Rough figures, taken from calculations and perturbed at random.

Approximate r²SCAN (Ansatz, on VASP's structure) energy of segregation from the bulk for the B-for-Si substitution in layer 1 of a-Ti$_{0.33}$(Si,Ge)0.67/Si$_{0.5}$Ge$_{0.5}$ interface sample 2 (site 1, NN: 2 Ge + 2 Si): about 0.28 eV.
The energy of segregation from the bulk that approximate HSE06 + SOC assigns to a-Ti$_{0.33}$Si$_{0.67}$/Si contact sample #4 with Si-site Sb in the film (site #13, neighbors 5 × Ti, 4 × Si) is about 0.78 eV.
Method: approximate r²SCAN (VASP, relaxed); property: energy of segregation from the bulk; structure: Si-site S at the junction of amorphous Ti$_{0.50}$Si$_{0.50}$ with Si (sample no. 11, layer 2, site no. 1, local environment: 1 Ti, 4 Si); value: -1.3 eV.
Approximate r²SCAN (Ansatz, unrelaxed, k points: 4) puts the energy of segregation from the bulk for Se for Ge in plane 1 (site 3, with 1 Ti, 2 Ge and 1 Si as neighbours) at a contact of amorphous Ti0.33(Si,Ge)0.67 on Si0.5Ge0.5, sample 2 at -1.6 eV.
For Se in a void of the film (site 2, with 3 Ti and 7 Si as neighbours) at a contact of amorphous Ti0.50Si0.50 on Si, wide sample 2, approximate r²SCAN (VASP, relaxed) gives the energy of segregation from the bulk as -2.2 eV.
The short answer is that the approximate r²SCAN (VASP, relaxed) energy of segregation from the bulk for a-Ti$_{0.33}$Si$_{0.67}$/Si contact sample #3 with Si-site B in the film (site #2, neighbors 3 × Ti, 2 × Si) is -0.8 eV.
